Estimated by a model fitted to DFT

According to surrogate HSE06, the Zr-on-Si substitution paired with an interstitial N atom at nearest-neighbour distance in low quartz (SiO2) (remark: shallow levels aren't counted) has an energy of the 0/-1 transition above the valence band top of 3.77 eV.

At the ML-HSE06 level, Na on Si's site next to interstitial Na in β-Si3N4 (remark: shallow levels aren't counted) shows a ε(+1/0) − E_V of 0.41 eV.

At the ML-predicted DFT-HSE06 level, Sc on C's site next to vanadium (V, which isn't a vacancy) on Si's site in 4H-SiC in P63mc (remark: shallow levels aren't counted) shows a trap level E_t − E_v (+/0) of 1.13 eV.

At the ML-predicted HSE06 level, Ga on Ce's site next to Zr on Ce's site in fluorite CeO2 (remark: shallow levels aren't counted) shows a 0/-1 ionization level above the VBM of 0.9 eV.

According to ML-HSE06, the Fe_i defect directly beside one N atom in an interstitial position in monoclinic HfO2 in P21/c (remark: shallow levels aren't counted) has a thermodynamic +4/+3 level above the valence band of 1.31 eV.

At the ML-HSE06 level, a single Fe interstitial paired with an extra F atom between lattice sites at nearest-neighbour distance in monoclinic ZrO2 (remark: shallow levels aren't counted) shows a thermodynamic +3/+2 level above the valence band of 0.66 eV.

According to ML-predicted HSE06, the first-neighbour pair formed by substitutional Zr on the Al site and C substituting for Al in w-AlN (remark: shallow levels aren't counted) has a transition level above valence band (-1/-2) of 4.56 eV.

At the estimated HSE06 level, the Co_C-O_C pair in C in Fd-3m (remark: shallow levels aren't counted) shows a thermodynamic charge transition level (-1/-2) from the valence band of 4.6 eV.